Au2AlZn (R3m) by ML-DFT (r2SCAN) -> bulk modulus B 123 GPa
CrZrTaO6 (P42nm) by ML-r²SCAN+U -> B/G ratio 2.11
CoPt2Te4 (C2/m) by ML-r²SCAN+rVV10 -> cohesive energy per atom 4.10 eV per atom
AgOs2In2 (I4/mmm) by ML-DFT (r2SCAN) -> minimum Drude plasma frequency over polarization directions 2.89 eV
Li7SrBi2Tm15O30 (R32) by ML-r²SCAN shifted to the HSE06 gap+SOC -> optical constant n at 589 nm 2.04
RaCN2 (Aea2), neutral Ra vacancy, Ra-rich by ML-DFT (r2SCAN) -> ΔEf without atomic relaxation 8.0 eV
RuCrPt6 (P4/mmm) by ML-DFT (r2SCAN) -> ρ0 × λ 8.0 ×10⁻¹⁶ Ω m²
weberite-type Ag2NiInF7, (011) facet, from the bulk band edges by ML-r²SCAN+U -> CBM depth below vacuum 5.05 eV